formula	symmetry	functional	remark	result
CuSnBiICl$_5$	P2$_1$/m, no. 11	ML-DFT-r2SCAN	-	r2SCAN electronic dielectric constant 4.82
a-Zr$_{0.79}$Ta$_{0.09}$Si$_{0.07}$Hf$_{0.05}$O$_{2.04}$	-	ML-r²SCAN with HSE06's shift	a learned potential made the glass; this method failed a lab check	estimated Tauc optical gap 5.04 eV